Surrogate-model predictions

We ran ML-predicted HSE06 on one Mn atom in place of a host Sn atom adjacent to Mg occupying one Sn site in rutile SnO2 and found that its binding energy evaluated at the valence band's top is 0.31 eV. When substitutional I on the O sublattice diffusing with a O vacancy with charge +1 in Al2O3 [C2/m] (θ-phase) is calculated with surrogate HSE06, the rate-limiting migration barrier is 4.23 eV. When a complex of an extra, interstitial N atom and interstitial O in wurtzite GaN [P63mc] is calculated with surrogate HSE06 (remark: shallow levels aren't counted), the transition level above valence band (+1/0) is 2.13 eV. When Ba on Be's site next to Sr on Be's site in wurtzite BeO is calculated with surrogate HSE06 (remark: shallow levels aren't counted), the depth of the 0/-2 level below the CBM is 1.15 eV. We ran ML-predicted HSE06 on Re on C's site next to S on C's site in diamond and found that its binding energy (positive if they attract) (Re_C(-1) + S_C(-1) → Re_C–S_C(-2)) is 3.78 eV. When Al on Ga's site next to B on Ga's site in monoclinic Ga2O3 is calculated with estimated HSE06 (remark: shallow levels aren't counted), the +1/0 ionization level above the VBM is 0.62 eV. When a complex of an O_Si substitution and Sb on the Si site in diamond cubic Si [Fd-3m] is calculated with estimated HSE06, the neutral complex dissociation energy is 1.58 eV. We ran estimated HSE06 on substitutional zinc on the silicon sublattice beside lanthanum on the silicon site in HfSiO4 [I41/amd] and found that its energy lowering upon pairing, La_Si(-1) + Zn_Si(-1) → La_Si–Zn_Si(-2) is 0.22 eV.